Estimates, from a fitted model

Table. ML-estimated formation enthalpy [eV/atom].
InCl₃: -1.40
K2W2O5: -2.11
LuGaO₃ (R32, rhombohedral): -3.10
K₂CuS₂: -0.97
Mg₀.₀₁₁₆TiMn₀.₁₃₃₄Se₂: -1.22
Ni₂AsHO₅: -1.37
SnS₃O₈: -1.33
SrFe₂SiF₁₀: -3.21